Properties predicted by machine learning for real and hypothetical materials:

TiSi on BAs(001); ML-r2SCAN; interface energy 1.1 J/m²
full-Heusler Co$_{2}$MnAl(110) contact on triclinic HfZrO$_{4}$(101) [baddeleyite (-101)]; ML-r2SCAN+rVV10 with HSE06 band edges (remark: this method failed a lab check); electron barrier 1.7 eV
Cr$_{3}$Cu$_{2}$BiPt$_{2}$O$_{16}$ [P-31m, no. 162]; ML-HSE06; predicted band gap 0.0 eV
KCa$_{2}$IO$_{6}$ [Fm-3m, no. 225]; ML-HSE06; predicted band gap 4.4 eV
amorphous 93.6TeO$_{2}$-6.4Al$_{2}$O$_{3}$ (mol%); ML-r2SCAN+rVV10 (remark: a learned potential made the glass); Young's modulus 47 GPa
CuScSiS$_{4}$ [I-4, no. 82]; ML-r2SCAN; shear modulus 16 GPa
a-Hf$_{0.38}$Sn$_{0.33}$Al$_{0.29}$O$_{1.54}$N$_{0.21}$; ML-r2SCAN+rVV10 (remark: a learned potential made the glass); Young's modulus 142 GPa
amorphous Hf89Mg7B4 oxide; ML-r2SCAN+rVV10 (remark: a learned potential made the glass); Young's modulus 148 GPa